Surrogate-model predictions

| Crystal | Theory | Remark | Work of separation [J/m²] |
|---|---|---|---|
| Nb3Se4(10-10)/ZnGa2S4(100) interface | surrogate r2SCAN+rVV10 | this method failed a lab check: work of separation | 0.9 |
| Pd3B(001)/LuS(100) interface | surrogate r2SCAN+rVV10 | - | 2.4 |